Calculated results with some random noise added

alpha-Al2O3 (R-3c), C_O-F_O pair
functional: approximate HSE06
binding energy (positive if they attract) (C_O(+2) + F_O(+1) → C_O–F_O(+3)): -0.27 eV

wurtzite GaN (P63mc), Ge on Ga's site next to a vacancy of N
functional: approximate HSE06
binding energy of the neutral pair: 1.16 eV

CaF2 (Fm-3m), Al migration by the interstitial mechanism, fluorite-type, charge +1
functional: approximate HSE06
migration barrier (in all three dimensions): 0.65 eV

3C-SiC (F-43m), B at a site normally held by Si directly beside substitutional Al on the Si site
functional: approximate HSE06
remark: Al_Si(0) may not be converged
stabilization energy of the pair in Al_Si(0) + B_Si(0) → Al_Si–B_Si(0): 0.3 eV

cubic Sc2O3, Zr at a Sc site beside an Al atom occupying a Sc site
functional: approximate HSE06
binding energy of the neutral pair: -0.31 eV

diamond, extra H atom between lattice sites with the S-on-C substitution as its nearest neighbour
functional: approximate HSE06
neutral-state association energy: 2.62 eV

InGaZnO4 (P2/m), Al replacing a Ga atom next to Li on the Zn site, an ordered alloy
functional: approximate HSE06
binding energy (positive if they attract) (Fermi level at the conduction band's bottom): -0.07 eV

bulk 2H-WSe2, vacancy left by a missing W atom adjacent to a vacancy left by a missing Se atom
functional: approximate HSE06
remark: a lower state of v_Se–v_W(-1) may be missing
0/-1 ionization level above the VBM: 0.44 eV